MnPt5Si [P4/mmm] by ML-r²SCAN -> plasma frequency 5.24 eV
Y4SiSe3 [I4/mmm] by ML-r²SCAN -> plasma frequency 4.33 eV
FeRu4AlB2 [P-6m2] by ML-r²SCAN -> plasma frequency 3.15 eV
SrCu4Mo4O9F15 [Fm-3m] by ML-r²SCAN -> plasma frequency 0.76 eV
LaMgGa2Al [I-4m2] by ML-r²SCAN -> plasma frequency 3.67 eV
Ti13V9Sb6P2 [P2_1] by ML-r²SCAN -> plasma frequency 1.40 eV
Nb2CrW [P4/mmm] by ML-r²SCAN -> plasma frequency 5.97 eV
Y3RhZn [Fmmm] by ML-r²SCAN -> plasma frequency 2.54 eV